Machine-learning estimates, not calculations

ML-estimated r2SCAN+rVV10 predicts that the LaPd₃(111)/PdCoO₂(01-12) interface has an ideal work of separation (W_sep) of 2.2 J/m2.
ML-estimated r2SCAN+rVV10 gives the rhodium monotelluride (10-10)/Zr₅Si₃(10-10) interface an ideal work of separation (W_sep) of 2.7 J/m2.
ML-estimated r2SCAN+rVV10 gives the BaMoO₃(100)/dicalcium germanide (001) interface (remark: this method failed a lab check: work of separation) an ideal work of separation (W_sep) of 2 J/m2.
ML-estimated r2SCAN+rVV10 predicts that the platinum digermanide (010)/ScAlN₂(100) [wurtzite (11-20)] interface (remark: this method failed a lab check: work of separation) has an ideal work of separation (W_sep) of 1.6 J/m2.